lanthanum yttrium oxide (110) covered by tantalum(110)
functional: ML-r2SCAN+rVV10
remark: this method failed a lab check
W_sep: 1.9 J/m^2

Be₃Zn/a-ZrO₂
functional: ML-r2SCAN
remark: a learned potential made the glass
unrelaxed W_sep: 3.0 J/m^2

Ge/Hg0.125Mg0.875S on GaAs(001)
functional: ML-HSE06 + spin-orbit coupling
remark: this method failed a lab check
ΔEv (Ge relative to Hg₀.₁₂₅Mg₀.₈₇₅S): 2.4 eV

Ba5Sn2Bi5 (C2/m)
functional: ML-r2SCAN
ΔHf: -0.9 eV/atom

Ba2Ir2Ga5 (P4/mmm)
functional: ML-r2SCAN+rVV10
predicted VBM–CBM gap: 0.0 eV

zinc selenide/In₀.₁₂₅Ga₀.₈₇₅As interface on Zn₀.₆₂₅Cd₀.₃₇₅Se(001)
functional: ML-HSE06 + spin-orbit coupling
remark: this method failed a lab check
ΔEv (ZnSe relative to In₀.₁₂₅Ga₀.₈₇₅As): -0.9 eV

RuTi/a-Al₂O₃, with 7 O/nm² at the interface
functional: ML-r2SCAN
remark: a learned potential made the glass; this method failed a lab check
gate electrode EWF: 4.5 eV

HoTl (Pm-3m), (210) surface
functional: an ML model of the study of adsorption in HSE06 (starting from r2SCAN's structures)
H₂O adsorption energy (HSE06): -0.9 eV

WScN₃ (C2/c)
functional: ML-r2SCAN
effective hole mass: 1.3 m0

Ti₉Zr₃La₂Ge₇ (Pm)
functional: ML-r2SCAN
ΔHf: -0.7 eV/atom

Au₂GaPd₈ (R3̄c)
functional: ML-r2SCAN
predicted VBM–CBM gap: 0.0 eV

SiTe₂Se₂ (Pca2₁), (010) facet, from the bulk band edges
functional: ML-r2SCAN
ionisation energy: 5.3 eV

glassy Ge₆₅Sr₁₇Lu₁₃S₅
functional: ML-r2SCAN+rVV10
remark: a learned potential made the glass
mass density: 5.9 g/cc

glassy As₄₂Sb₂₄Se₂₀Te₁₄
functional: ML-HSE06
remark: a learned potential made the glass
predicted band gap excluding tail states: 1.5 eV

amorphous Lu0.6Mg0.4O1.3 on Ge
functional: ML-r2SCAN with hybrid band edges
remark: a learned potential made the glass; this method failed a lab check
ΔEc (Lu₀.₆Mg₀.₄O₁.₃ relative to Ge): 2.6 eV

indium arsenide/Hg₀.₂₅Cd₀.₆₂₅Mg₀.₁₂₅Se₀.₆₂₅Te₀.₃₇₅ interface on InAs(001)
functional: ML-HSE06 + spin-orbit coupling
remark: this method failed a lab check
ΔEv (InAs relative to Hg₀.₂₅Cd₀.₆₂₅Mg₀.₁₂₅Se₀.₆₂₅Te₀.₃₇₅): 0.2 eV

amorphous Sb24Ga17Ge21S17Te21
functional: ML-HSE06
remark: a learned potential made the glass
predicted band gap excluding tail states: 1.5 eV

glassy HfO₂-La₂O₃-Al₂O₃ (molar ratio 75.8:16.1:8.1)
functional: ML-r2SCAN+rVV10
remark: a learned potential made the glass
mass density: 7.9 g/cc

Sc₂SnS₄ (Pnma), (100) facet
functional: ML-r2SCAN
sulfur adsorption energy calculated with the r²SCAN functional: 0.3 eV

P63/mmc Re(0001) on F-43m CdS(110)
functional: ML-r2SCAN+rVV10 with HSE06 band edges
remark: this method failed a lab check
n-type SBH: -0.2 eV

GeAsSe (Pnna)
functional: ML-r2SCAN
mean linear CTE at 300 K: 12 ppm/°C

BiLa₃O₆ (Ia3̄)
functional: ML-r2SCAN
B0: 117 GPa

K2Cu8P (Amm2), (001) surface
functional: ML-PBEsol
E_surf: 0.2 J/m^2

crystalline PtTa/a-HfO₂
functional: ML-r2SCAN
remark: a learned potential made the glass
unrelaxed W_sep: 3.6 J/m^2